Estimates from a network trained on simulations (not calculations):

## Ag1 In1 Mg2 S4 in Pmn2$_{1}$
ML-HSE06 results
refr. index: 2.1

## Ge6 Hf2 Mo1 N12 in P-6m2
ML-HSE06 results
refr. index: 2.4

## O6 Rh2 Sr3 in C2/c
ML-HSE06 results
refr. index: 2.2

## Cd1 Hg1 P4 Te2 in I-4
ML-r²SCAN, of the electrons alone, at long wavelengths results
refr. index: 3.6

## O11 Sc2 Ti4 in C2/c
ML-HSE06 results
refr. index: 2.2

## V$_{2}$O$_{5}$ (vanadium pentoxide) in P-1
ML-r2SCAN results
refr. index: 2.3

## Cu1 S4 Si1 Sn1 in I-4
ML-HSE06 results
refr. index: 2.8

## Al4 Mn2 O18 Po5 in Cccm
ML-HSE06 results
refr. index: 2.0